MoO5S (Cc)
functional: ML-r2SCAN
maximum d33 over all directions: 20.2 pC/N